{"compound": "4H-SiC covered by amorphous Al2Ba2S5", "method": "ML-r2SCAN with hybrid band edges", "remark": "a learned potential made the glass; this method failed a lab check", "conduction-band offset ΔEc (insulator minus the semiconductor) [eV]": 0.68}
{"compound": "monolayer WSe2 covered by amorphous Hf0.4Ti0.6O2", "method": "ML-r2SCAN with hybrid band edges", "remark": "a learned potential made the glass; this method failed a lab check", "conduction-band offset ΔEc (insulator minus the semiconductor) [eV]": 0.14}
{"compound": "4H-SiC covered by amorphous Si0.6Ba0.4O1.6", "method": "ML-r2SCAN with hybrid band edges", "remark": "a learned potential made the glass; this method failed a lab check", "conduction-band offset ΔEc (insulator minus the semiconductor) [eV]": 1.75}
{"compound": "amorphous Lu0.5Al0.5O1.29N0.14 on GaN", "method": "ML-r2SCAN with hybrid band edges", "remark": "a learned potential made the glass; this method failed a lab check", "conduction-band offset ΔEc (insulator minus the semiconductor) [eV]": 1.75}